Estimates, from a fitted model

For each compound: ML-estimated band gap [electron volts]; ML-estimated Young's modulus [gigapascals]; ML-estimated α_L [ppm/K]
TeH2O3: 4.3 41 21.8
InSb2Se3.96Te0.04Br: 1.3 34 20.0
BaTa0.8Sb0.2O2N: 2.2 190 10.1
K2Nd2Sb2S9: 2.1 38 19.5
potassium calcium trifluoride (KCaF3): 10.9 70 21.5
HfNa2PbSe4: 1.4 55 18.5
Rb3Tb3Tl2Ag2S8: 2.2 53 17.8
Bi3O4F: 2.9 67 15.2